Estimates for ideal, clean interfaces

At the estimated r2SCAN+rVV10 level, the orthorhombic CaPtO3(110)/orthorhombic BaMgF4(010) interface shows a work of separation per unit area of 0.91 J m-2.

According to estimated r2SCAN+rVV10, Ir(111) on B-ended Mo2B(001) (CuAl2 structure) (remark: this method has passed no lab check, and failed one on pairs that react) has an interface separation energy of 4.8 J m-2.

According to estimated r2SCAN+rVV10, the cubic V(111)/hexagonal SrPd5(10-10) interface has a work of separation per unit area of 5 J m-2.

According to estimated r2SCAN+rVV10, the orthorhombic RuB2(001)/tetragonal HfSiO4(110) interface (remark: this method failed a lab check: work of separation) has a work of separation per unit area of 1.47 J m-2.

At the estimated r2SCAN+rVV10 level, the orthorhombic HfGe2(010)/tetragonal FePt(001) interface shows a work of separation per unit area of 4.46 J m-2.

At the estimated r2SCAN+rVV10 level, the hexagonal MoC(10-10)/orthorhombic ThSe2(101) interface (remark: this method failed a lab check: work of separation) shows a work of separation per unit area of 1.06 J m-2.

At the estimated r2SCAN+rVV10 level, the cubic LaPt2(110)/cubic BN(110) interface (remark: this method failed a lab check: work of separation) shows a work of separation per unit area of 1.59 J m-2.

According to estimated r2SCAN+rVV10, Sr(111) on B-terminated ReB2(0001) (remark: this method has passed no lab check, and failed one on pairs that react) has an interface separation energy of 2.35 J m-2.